compound, symmetry, theory, remark, top optical phonon [cm⁻¹]
AgMgVO4, Pnma, ML-r2SCAN, without LO-TO splitting, 893
Ca2Te2O7, Cm, ML-r2SCAN, without LO-TO splitting, 788
CaMg2MnSe4, I4/mmm, ML-r2SCAN+U, without LO-TO splitting, 261
VO(SbO4), P21/c, ML-r2SCAN+rVV10, without LO-TO splitting, 992
Zn3AlAs3, P3m1, ML-r2SCAN+rVV10, without LO-TO splitting, 349
AlSbO3, R-3, ML-PBE0, without LO-TO splitting, 802
SrInAlTe4, P4/nbm, ML-r2SCAN+rVV10, without LO-TO splitting, 326
ScB3O6, R-3c, ML-r2SCAN, without LO-TO splitting, 1487
Ba2Ca3Mn3F19, Immm, ML-r2SCAN+U, without LO-TO splitting, 614
Ba2Sr2Bi6O13, C2, ML-r2SCAN, without LO-TO splitting, 647
Na2CuSn, P63/mmc, ML-r2SCAN, without LO-TO splitting, 215
Y8Sn4Br7Cl, P-3m1, ML-r2SCAN+rVV10, without LO-TO splitting, 239